In0.5Al0.5As–InP heterointerface, pseudomorphic on GaAs(001) by ML-HSE06 + spin-orbit coupling (remark: this method failed a lab check) -> valence-band offset (In0.5Al0.5As minus InP) 0.20 eV
In0.125Ga0.875P–AlAs heterointerface, pseudomorphic on GaAs(001) by ML-HSE06 + spin-orbit coupling (remark: this method failed a lab check) -> valence-band offset (In0.125Ga0.875P minus AlAs) 0.25 eV
ZnO/In0.125Ga0.875N on Mg0.0625Zn0.9375O(0001) by ML-HSE06 + spin-orbit coupling (remark: this method failed a lab check) -> valence-band offset (ZnO minus In0.125Ga0.875N) -0.07 eV
In0.125Ga0.875As/AlAs0.75Sb0.25 on GaAs(001) by ML-HSE06 + spin-orbit coupling (remark: this method failed a lab check) -> valence-band offset (In0.125Ga0.875As minus AlAs0.75Sb0.25) 0.12 eV
Zn0.4375Cd0.5625Se–CdS0.4375Se0.1875Te0.375 heterointerface, pseudomorphic on InP(001) by ML-HSE06 + spin-orbit coupling (remark: this method failed a lab check) -> valence-band offset (Zn0.4375Cd0.5625Se minus CdS0.4375Se0.1875Te0.375) -0.49 eV
Hg0.3125Cd0.25Mg0.4375S0.6875Se0.3125/In0.9375Ga0.0625As0.4375P0.5625 on ZnTe(001) by ML-HSE06 + spin-orbit coupling (remark: this method failed a lab check) -> valence-band offset (Hg0.3125Cd0.25Mg0.4375S0.6875Se0.3125 minus In0.9375Ga0.0625As0.4375P0.5625) -0.88 eV
In0.5Ga0.5As–GaAs heterointerface, pseudomorphic on GaAs(001) by ML-HSE06 + spin-orbit coupling (remark: this method failed a lab check) -> valence-band offset (In0.5Ga0.5As minus GaAs) 0.19 eV
In0.25Al0.75As0.9375P0.0625–Al0.75Ga0.25P heterointerface, pseudomorphic on Al0.5Ga0.5P(110) by ML-HSE06 + spin-orbit coupling (remark: this method failed a lab check) -> valence-band offset (In0.25Al0.75As0.9375P0.0625 minus Al0.75Ga0.25P) 0.86 eV
Ge0.9375Sn0.0625–Si0.1875Ge0.8125 heterointerface, pseudomorphic on Ge(110) by ML-HSE06 + spin-orbit coupling (remark: this method failed a lab check) -> valence-band offset (Ge0.9375Sn0.0625 minus Si0.1875Ge0.8125) 0.27 eV
Cd0.25Zn0.75O–Al0.125Ga0.875N heterointerface, pseudomorphic on AlN(10−10) by ML-HSE06 + spin-orbit coupling (remark: this method failed a lab check) -> valence-band offset (Cd0.25Zn0.75O minus Al0.125Ga0.875N) 0.32 eV
Al0.75Ga0.25As/AlAs0.9375P0.0625 on GaAs(110) by ML-HSE06 + spin-orbit coupling (remark: this method failed a lab check) -> valence-band offset (Al0.75Ga0.25As minus AlAs0.9375P0.0625) 0.18 eV
GaAs0.75Sb0.25–In0.5625Al0.0625Ga0.375As heterointerface, pseudomorphic on ZnS(110) by ML-HSE06 + spin-orbit coupling (remark: this method failed a lab check) -> valence-band offset (GaAs0.75Sb0.25 minus In0.5625Al0.0625Ga0.375As) 0.23 eV
In0.0625Al0.75Ga0.1875As–In0.1875Al0.1875Ga0.625As heterointerface, pseudomorphic on GaAs(001) by ML-HSE06 + spin-orbit coupling (remark: this method failed a lab check) -> valence-band offset (In0.0625Al0.75Ga0.1875As minus In0.1875Al0.1875Ga0.625As) -0.36 eV
Si0.78125Ge0.1875Sn0.03125–Si0.4375Ge0.5Sn0.0625 heterointerface, pseudomorphic on Si0.25Ge0.75(001) by ML-HSE06 + spin-orbit coupling (remark: this method failed a lab check) -> valence-band offset (Si0.78125Ge0.1875Sn0.03125 minus Si0.4375Ge0.5Sn0.0625) -0.22 eV
Hg0.6875Zn0.3125Se–Al0.625Ga0.375As0.5Sb0.5 heterointerface, pseudomorphic on InP(001) by ML-HSE06 + spin-orbit coupling (remark: this method failed a lab check) -> valence-band offset (Hg0.6875Zn0.3125Se minus Al0.625Ga0.375As0.5Sb0.5) -0.41 eV
Al0.1875Ga0.8125Sb/In0.625Ga0.375As0.8125Sb0.1875 on Al0.5625Ga0.4375Sb(001) by ML-HSE06 + spin-orbit coupling (remark: this method failed a lab check) -> valence-band offset (Al0.1875Ga0.8125Sb minus In0.625Ga0.375As0.8125Sb0.1875) 0.22 eV
CdSe0.375Te0.625–CdTe heterointerface, pseudomorphic on Cd0.5625Mg0.4375Te(001) by ML-HSE06 + spin-orbit coupling (remark: this method failed a lab check) -> valence-band offset (CdSe0.375Te0.625 minus CdTe) -0.12 eV
Al0.5Ga0.5N–In0.125Al0.875N heterointerface, pseudomorphic on InN(0001) by ML-HSE06 + spin-orbit coupling (remark: this method failed a lab check) -> valence-band offset (Al0.5Ga0.5N minus In0.125Al0.875N) 0.16 eV
Al0.1875Ga0.8125As0.8125Sb0.1875–In0.125Al0.75Ga0.125P0.8125Sb0.1875 heterointerface, pseudomorphic on InP(001) by ML-HSE06 + spin-orbit coupling (remark: this method failed a lab check) -> valence-band offset (Al0.1875Ga0.8125As0.8125Sb0.1875 minus In0.125Al0.75Ga0.125P0.8125Sb0.1875) 0.41 eV
In0.0625Al0.9375As–Hg0.6875Zn0.3125S0.875Te0.125 heterointerface, pseudomorphic on InP(110) by ML-HSE06 + spin-orbit coupling (remark: this method failed a lab check) -> valence-band offset (In0.0625Al0.9375As minus Hg0.6875Zn0.3125S0.875Te0.125) 0.26 eV
AlAs/In0.875Ga0.125P on In0.5625Ga0.4375P(110) by ML-HSE06 + spin-orbit coupling (remark: this method failed a lab check) -> valence-band offset (AlAs minus In0.875Ga0.125P) -0.21 eV
In0.3125Al0.6875P/AlAs on In0.1875Al0.0625Ga0.75As(001) by ML-HSE06 + spin-orbit coupling (remark: this method failed a lab check) -> valence-band offset (In0.3125Al0.6875P minus AlAs) -0.21 eV
ZnS0.4375Se0.5625–Si0.625Ge0.375 heterointerface, pseudomorphic on Zn0.5625Mg0.4375Se(001) by ML-HSE06 + spin-orbit coupling (remark: this method failed a lab check) -> valence-band offset (ZnS0.4375Se0.5625 minus Si0.625Ge0.375) -1.19 eV
In0.875Ga0.125As0.4375P0.5625–Al0.125Ga0.875As0.8125P0.1875 heterointerface, pseudomorphic on GaAs(001) by ML-HSE06 + spin-orbit coupling (remark: this method failed a lab check) -> valence-band offset (In0.875Ga0.125As0.4375P0.5625 minus Al0.125Ga0.875As0.8125P0.1875) 0.11 eV